Machine-learning estimates for materials that may not exist (not first-principles results):

ML-DFT-r2SCAN predicts that Al8AgRu6Au (P4/mmm) (remark: probably metallic, and in good metals electrons carry most of the heat) has a minimum phonon thermal conductivity of 1.2 W/mK.
ML-r²SCAN+rVV10 and r²SCAN predicts that KAl4S19 (Pm) has a second-order elastic constant C12 of 8 GPa.
ML-DFT-r2SCAN predicts that MgBe8HgTe10 (Pmc21) has a highest lattice vibrational frequency of 540 cm^-1.
ML-r²SCANh gives TlAl15Mo8O32 (C2) an average volume per atom of 11 Å³ per atom.
ML-r²SCAN+rVV10 shifted to the HSE06 gap gives ordered Mg0.8Cd0.2Te0.2Se0.8 (Imm2) an α at 589 nm (direct transitions only) of 0 per μm.
ML-r²SCAN+U predicts that CoGeO3 (C2/c) has a spacing between the uppermost valence band and the next one of like spin of 0.02 eV.
ML-r²SCAN shifted to the HSE06 gap predicts that Ra3Gd3Te2As3O21 (Pmm2) has a birefringence in the long-wavelength limit of 0.027.
ML-DFT-r2SCAN predicts that PrPdIr3 (Cmmm) has a second-order elastic constant C44 of 81 GPa.
ML-DFT-r2SCAN gives BaAg3Ga2 (C2/m) a C_abs/V of a small sphere in water (400–700 nm) of 24 μm²/μm³.
ML-DFT-r2SCAN predicts that ordered Ba0.75Sr0.25O (C2/m) has an estimated lowest direct bandgap of 2.6 eV.
ML-DFT-r2SCAN gives PrCu4In8 (I4/mmm) a minimum unscreened ħω_p over polarizations of 4.8 eV.
ML-DFT-r2SCAN predicts that Mn5Co6Al (Cmmm) has a molecular-field ordering temperature of 954 K.
ML-DFT-r2SCAN gives Pd3Pt4Al (I4/mmm) a Pugh's ratio B/G of 3.5.
ML-DFT-r2SCAN gives CaCo8Ge3 (P4/nmm) a Debye temperature of 363 K.
ML-DFT-r2SCAN predicts that Ti4MoIr (P-3m1) has a real relative permittivity (n² − k²) at 633 nm of 1.
ML-DFT-r2SCAN gives Sc6Se5S (C2/m) a spectral reflectance R(λ) at 650 nm of 58 %.